Values estimated by a neural network for possibly hypothetical materials (not simulated directly):

At the ML-r²SCAN level, a NiPt5(10-11) slab (space group P3_121) shows a surface energy σ of 1.9 J/m^2.
At the ML-r²SCAN level, the (110) surface of SmRh3B (space group Pm-3m) shows a surface energy σ of 2.1 J/m^2.
According to ML-r²SCAN, the (112) surface of Ca4TiMo3O12 (space group P4/mmm) has a surface energy σ of 1.4 J/m^2.
At the ML-r²SCAN level, the (10-10) surface of Cr16Ru3N3 (space group P3m1) shows a surface energy σ of 2.3 J/m^2.
At the ML-r²SCAN+rVV10 level, the (110) surface of BeS2 (space group Pa-3) shows a surface energy σ of 0.4 J/m^2.
At the ML-r²SCAN level, the (111) surface of Ta3Al3C (space group Fd-3m) shows a surface energy σ of 2.1 J/m^2.
At the ML-r²SCAN level, a Cr6Ir32PbV2(010) slab (space group Cm) shows a surface energy σ of 2.7 J/m^2.
At the ML-r²SCAN level, a B4Nb(10-12) slab (space group P6_3/mmc) shows a surface energy σ of 2.4 J/m^2.